{"compound": "Bi3(O2)(AsO4)3", "space_group": "C2", "method": "ML-r²SCAN", "predicted bandgap volume deformation potential αV [eV]": 0.5}
{"compound": "rhombohedral Hf3Ti4ZrN8", "space_group": "R-3m, No. 166", "method": "ML-r²SCAN", "Debye temperature θD [K]": 667}